Machine-learning estimates, not calculations

Formula & Functional & Work of separation [J/m²] \\
\hline
cubic ScSe(100) grown on L21 Co$_2$MnAl(110) & surrogate r²SCAN+rVV10 & 2.07 \\
P-3m1 BaMg2P2(10-11) on I-43d Sc4C3(110) & surrogate r²SCAN+rVV10 & 1.44 \\